| Formula | Space group | Method | Direct absorption at 589 nm [per μm] |
|---|---|---|---|
| Ba₃YTaO₇ | Pm | ML-r²SCAN+U shifted to the HSE06 gap | 0.0 |
| Li₂TaNbCdS₅ | Cc | ML-r²SCAN shifted to the HSE06 gap | 19.0 |
| BeS | Pm-3n | ML-r²SCAN+rVV10 shifted to the HSE06 gap | 0.0 |
| Y₄Zr₄O₅N₄I₆ | P-4m2 | ML-r²SCAN+rVV10 shifted to the HSE06 gap | 0.1 |
| RbXeF₇ | P2₁3 | ML-r²SCAN shifted to the HSE06 gap with spin–orbit coupling | 0.0 |
| Pa₃Cu₃Sb₄ | I-43d | ML-r²SCAN shifted to the HSE06 gap | 69.9 |
| C₁₀H₁₄Cl₆Br₄Sn | P-1 | ML-r²SCAN+rVV10 shifted to the HSE06 gap | 0.0 |
| Rb₃SbSc₂Se₆ | C2/m | ML-r²SCAN+rVV10 shifted to the HSE06 gap | 0.0 |
| Cs₂Ag(CO₃)₂ | C2/m | ML-r²SCAN shifted to the HSE06 gap | 27.8 |
| BaMg2Cl6 | P-31m | ML-r²SCAN+rVV10 shifted to the HSE06 gap | 0.0 |
| Na4NiAsAu3O10 | Ccce | ML-r²SCAN shifted to the HSE06 gap | 0.0 |
| C₁₅H₁₁FP₂O₃S | P-1 | ML-r²SCAN+rVV10 shifted to the HSE06 gap | 0.0 |
| Y₃Cd₃In₂F₁₉ | C2/c | ML-r²SCAN shifted to the HSE06 gap | 0.0 |
| S(OH)Br | Pnma | ML-r²SCAN shifted to the HSE06 gap | 0.0 |
| BaMgYF₇ | P2₁/c | ML-r²SCAN+U shifted to the HSE06 gap | 0.0 |
| TiPO₄ | I4₁md | ML-r²SCAN+U shifted to the HSE06 gap | 0.0 |
| Cs₂NpTaSBr₈ | I4mm | ML-r²SCAN+rVV10 shifted to the HSE06 gap | 0.2 |
| In₄As₈Se₁₃S₂O₃ | P-1 | ML-r²SCAN+rVV10 shifted to the HSE06 gap | 1.6 |
| Cs₂GdYS₄ | P-3m1 | ML-r²SCAN+rVV10 shifted to the HSE06 gap | 0.0 |
| GdVSe3 | P-1 | ML-r²SCAN+U shifted to the HSE06 gap | 18.4 |
| C₁₆H₁₁FO₄ | P-1 | ML-r²SCAN+rVV10 shifted to the HSE06 gap | 0.0 |
| SrP₂O₄ | C2 | ML-r²SCAN+rVV10 shifted to the HSE06 gap | 0.0 |
| PbBi₂Se₂S₂ | Cccm | ML-r²SCAN shifted to the HSE06 gap with spin–orbit coupling | 40.0 |
| Hg₆H₁₈Se₃S₃N₄ | P2₁/c | ML-r²SCAN+rVV10 shifted to the HSE06 gap | 0.0 |
| BaCa₄Si₂SnSe₁₀ | P4/nmm | ML-r²SCAN+rVV10 shifted to the HSE06 gap | 0.1 |
| FrK₂Si₁₀H₆Ir₉ | P-1 | ML-r²SCAN shifted to the HSE06 gap | 12.8 |
| CaSnF₄ | C2/c | ML-r²SCAN shifted to the HSE06 gap | 0.0 |
| P₁₀H₁₀BrNO₃Se | P-1 | ML-r²SCAN+rVV10 shifted to the HSE06 gap | 0.0 |
| C₁₇H₁₂ClPO₅ | P-1 | ML-r²SCAN+rVV10 shifted to the HSE06 gap | 0.0 |
| ZrIn₂GeRuS₆ | Pm | ML-r²SCAN shifted to the HSE06 gap | 9.8 |
| K₄BCr₃O₈ | R-3m | ML-r²SCAN+U shifted to the HSE06 gap | 0.0 |
| Ba2PbBi2O6 | P-3m1 | ML-r²SCAN shifted to the HSE06 gap | 0.0 |